# Learned estimates of DFT results for real and hypothetical materials (not calculations)

1. Cs₆Hf₂TiPbO₁₀ (R3m): ML-DFT-r2SCAN electron effective mass 1.47 mₑ
2. Ca20Sn4Ge6Te25Se9S6 (P1): ML-r2SCAN+rVV10 electron effective mass 0.61 mₑ
3. K₂VCl₂F₄ (P1): ML-r2SCAN+U electron effective mass 23.1 mₑ
4. C₈H₁₂Ag₂FeN₄O₂S₂ (P2₁/c): ML-r2SCAN+rVV10 electron effective mass 5.4 mₑ